At the ML-r2SCAN+U level, CsBa2PuO6 (cesium barium plutonium oxide) [P-3m1] shows a phonon free energy at 100 K of 42 meV per atom. At the ML-r2SCAN+rVV10 shifted to the HSE06 gap level, YGaSe3 (yttrium gallium selenide) [P2_1/m] shows an ideal PCE at 0.5 μm absorber thickness (direct transitions only) of 13 %. According to ML-r2SCAN meta-GGA, β-YF3-type lutetium trifluoride has a universal elastic anisotropy (A_U) of 0.5. According to ML-r2SCAN+rVV10, ordered AgAlTe0.5S1.5 [C2] (T = 300 K) has a median heat-carrier lifetime of 6 ps. At the ML-r2SCAN meta-GGA level, intermetallic MgZr2Au2 [P4/mbm] shows an rms electron group velocity at E_F of 3.4 ×10⁵ m/s. At the ML-r2SCAN meta-GGA level, RhPd5 [Cmmm] shows a fraction of daylight transmitted by a 10-nm-thick film of 19 %. At the ML-r2SCAN meta-GGA level, Fe2GaB2 (iron gallium boride) [Cmmm] shows a Poisson's ratio ν of 0.26. At the ML-r2SCAN meta-GGA level, sodium nitrate [Pnma] shows an energy separation between the two lowest conduction bands of 0.0 eV. At the ML-r2SCAN+rVV10 shifted to the HSE06 gap level, Rb5AsP4S12 [P4_2/m] shows a direct optical absorption onset E_onset at 1 μm⁻¹ of 3.2 eV. At the ML-r2SCAN+U level, ordered CeSeI0.5Br0.5 [P4/nmm] shows a phonon cutoff frequency of 201 cm^-1. According to ML-r2SCAN+rVV10 shifted to the HSE06 gap, In2NI2F [Ibam] has a n_∞ of 2.3. According to ML-r2SCAN+rVV10, glassy Ba24.8Si20.3O34.1N20.9 (remark: a learned potential made the glass) has a mean bond length ⟨d⟩ of 2.46 Å.